# Surrogate-model predictions for materials that may not exist (not simulated directly)

a-(Ga2O3)0.22(SiO2)0.427(ZnO)0.354 by ML-DFT-r2SCAN (remark: a learned potential made the glass) => static relative permittivity εr 8.4
Pb4Li7NaO12 (space group C2/c) by ML-DFT-r2SCAN => formation energy -1.55 eV/atom
BaSnB2O6 (space group R-3) by ML-r2SCANh (remark: without LO-TO splitting) => highest Γ-point phonon frequency 1268 cm^-1
Cd0.3125Mg0.6875Te/Cd0.6875Mg0.3125Te on CdTe(001) by ML-HSE06 + spin-orbit coupling (remark: this method failed a lab check) => CBO (Cd0.6875Mg0.3125Te − Cd0.3125Mg0.6875Te) -0.36 eV